Machine-learning estimates, not calculations

[ML-predicted HSE06] monoclinic HfO2 [P21/c], Zr on Hf's site next to interstitial H (remark: shallow levels aren't counted): transition level above valence band (+1/-1) = 4 eV